Output of a DFT surrogate for possibly hypothetical materials (not calculations).

SrMnRhO6 (space group P312); ML-hybrid DFT (HSE06); estimated band gap 1.16 eV
hexagonal MnNi₆Mg (space group P6̄m2); ML-DFT (r2SCAN); ΔH_f -0.12 eV per atom
amorphous Hf63Ta16Si12Al9 oxide; ML-r2SCAN+rVV10 (remark: a learned potential made the glass); Young's modulus 128 GPa
orthorhombic BaTi₂O₅ (space group Pnma), La dopant on a Ba site (La_Ba), under the most favorable growth conditions for the defect; ML-r2SCAN with HSE06 band edges (remark: further charges may be stable); formation energy ΔE_f with the Fermi level at the center of the bandgap -1.42 eV
tetragonal CoPd₂Pt₉(001) (space group P4/mmm); ML-DFT (r2SCAN); workfunction 5.11 eV
hexagonal Nb₂V₃Si(101̄0) (space group P6₃/mmc); ML-DFT-PBEsol; surface energy per unit area 2.69 J/m^2
Sr4PdTi3O12 (space group P-1); ML-DFT (r2SCAN) (remark: without LO-TO splitting); highest-frequency Γ mode without LO–TO splitting 838 cm^-1
film of P6₃/mmc Mg(0001) on I4̄2d CuBSe₂(101); ML-r2SCAN+rVV10 with HSE06 band edges (remark: this method failed a lab check); electron barrier height 1.44 eV
orthorhombic LiNdZrON₂ (space group Imm2); ML-r2SCAN+rVV10; compression modulus 154 GPa
AlSb/Al0.5Ga0.5As0.25Sb0.75 on InAs(001); ML-HSE06 + spin-orbit coupling (remark: this method failed a lab check); band offset CBM(second layer) − CBM(first layer) -0.17 eV
amorphous As13S11Ga5Se71; ML-hybrid DFT (HSE06) (remark: a learned potential made the glass); estimated band gap E_g excluding band-tail states 2.09 eV
amorphous SiO₂/HfO₂ with a mixed-oxide dipole layer (75% Al, 25% Y); ML-DFT (r2SCAN) (remark: a learned potential made the glass; this method failed a lab check; the HfO2 is largely crystalline); threshold-voltage change (ΔV_TH) -0.021 V